Estimates, from a fitted model

This thesis concerns YErO₃, which has an ML-estimated elastic constant C13 of 99 GPa.